Estimates for ideal, clean interfaces

{"formula": "cubic AlAs(110) deposited on rhombohedral KYS2(0001)", "xc": "ML-predicted r2SCAN+rVV10", "W_sep [J/m²]": 0.2}
{"formula": "P63/mmc V2GaC(10-10) on R-3m RbDyS2(10-14)", "xc": "ML-predicted r2SCAN+rVV10", "remark": "this method failed a lab check: work of separation", "W_sep [J/m²]": 0.9}
{"formula": "Fm-3m ZrN(100) on I4/mcm Ir3Si(101)", "xc": "ML-predicted r2SCAN+rVV10", "W_sep [J/m²]": 3.4}
{"formula": "P4/nmm Ta2Se(001) on Fm-3m Co(110)", "xc": "ML-predicted r2SCAN+rVV10", "W_sep [J/m²]": 1.4}
{"formula": "fcc Cu(111) deposited on 4H SiC(0001)A", "xc": "ML-predicted r2SCAN+rVV10", "remark": "this method failed a lab check: work of separation", "W_sep [J/m²]": 3.4}
{"formula": "interface between V(110) and TaN-ended ε-Fe2N-type Ta2N(−12−11)", "xc": "ML-predicted r2SCAN+rVV10", "remark": "this method has passed no lab check, and failed one on pairs that react", "W_sep [J/m²]": 4.7}
{"formula": "tetragonal NbTe4(111) deposited on TiSi2(001) (Fddd)", "xc": "ML-predicted r2SCAN+rVV10", "W_sep [J/m²]": 1.5}
{"formula": "trigonal GeO2(10-10) deposited on orthorhombic Gd3GaO6(110)", "xc": "ML-predicted r2SCAN+rVV10", "W_sep [J/m²]": 2.5}